Estimates for ideal, clean interfaces

With surrogate r²SCAN+rVV10, we obtain for the 1T'-MoTe2(001)/antiperovskite Ti3InN(100) interface a W_sep of 1.28 J/m².
Calculations on the orthorhombic Fe3Al2Si4(010)/orthorhombic MoO3(100) interface with surrogate r²SCAN+rVV10 (remark: this method failed a lab check: work of separation) yield a W_sep of 2.03 J/m².
Calculations on the tetragonal TiSb2(101)/rhombohedral CaCN2(01-12) interface with surrogate r²SCAN+rVV10 (remark: this method failed a lab check: work of separation) yield a W_sep of 0.86 J/m².
With surrogate r²SCAN+rVV10, we obtain for the TaN(10-10) [P-62m]/tetragonal MoO2(001) interface a W_sep of 3.11 J/m².
With surrogate r²SCAN+rVV10, we obtain for the cubic TbHg(100)/kesterite Cu2ZnSnS4(100) interface (remark: this method failed a lab check: work of separation) a W_sep of 3.4 J/m².
With surrogate r²SCAN+rVV10, we obtain for the trigonal Ge2As2Te5(0001)/hexagonal CaAgP(10-10) interface a W_sep of 0.94 J/m².
Calculations on the WC-type MoP(10-10)/monoclinic Ag2SiS3(001) interface with surrogate r²SCAN+rVV10 (remark: this method failed a lab check: work of separation) yield a W_sep of 0.71 J/m².
With surrogate r²SCAN+rVV10, we obtain for Pb(001) bonded to BaO(001) (remark: this method failed a lab check: a work of adhesion's change between two substrates) a W_sep of 0.55 J/m².
With surrogate r²SCAN+rVV10, we obtain for the fcc Au(111)/orthorhombic Ca3AsN(110) interface (remark: this method failed a lab check: work of separation) a W_sep of 1.37 J/m².
Calculations on the cementite-type Cr3C(010)/cubic Ge(111) interface with surrogate r²SCAN+rVV10 (remark: this method failed a lab check: work of separation) yield a W_sep of 3.87 J/m².
With surrogate r²SCAN+rVV10, we obtain for the hexagonal Co(10-10)/orthorhombic V6Si5(010) interface a W_sep of 4.45 J/m².
With surrogate r²SCAN+rVV10, we obtain for the cubic LaMg(110)/orthorhombic Ca3VN3(001) interface (remark: this method failed a lab check: work of separation) a W_sep of 1.57 J/m².
With surrogate r²SCAN+rVV10, we obtain for the tetragonal WSi2(001)/cubic ScAl3(100) interface a W_sep of 2.83 J/m².
With surrogate r²SCAN+rVV10, we obtain for P63/mmc Ta4AlC3(0001) on P-421c Pd4Se(001) a W_sep of 4.94 J/m².
Calculations on the monoclinic Ir4Si5(100)/orthorhombic SrGd2O4(100) interface with surrogate r²SCAN+rVV10 (remark: this method failed a lab check: work of separation) yield a W_sep of 1.52 J/m².
With surrogate r²SCAN+rVV10, we obtain for the cubic Ni3Ge(111)/tetragonal CuAl2(110) interface a W_sep of 3.81 J/m².